pyrochlore O7Tb2Ti2 by ML-r²SCAN (remark: without LO-TO splitting) → ω_max(Γ) 788 1/cm